Calculated results with some random noise added

When C on O's site next to Cl on O's site in beta-Ga2O3 (space group C2/m) is calculated with approximate HSE06 (remark: C_O–Cl_O(+5) may not be converged; the host may rearrange around C_O–Cl_O(+5)), the transition level for +5/+1 relative to the VBM is 1.83 eV.